Surrogate-model predictions

P4/nmm SnO(001)/Fm3̄m CaO(100) by ML-r2SCAN+rVV10 → work of separation per unit area 0.3 J m⁻²